# Surrogate-model predictions for real and hypothetical materials (not calculations)

ML-r2SCAN meta-GGA run on Ir (Fm-3m), dilute Cr solute finished: E_sol relative to the pure solute element = -0.9 eV
ML-r2SCAN meta-GGA run on Re (P63/mmc), dilute Al solute finished: E_sol relative to the pure solute element = -0.2 eV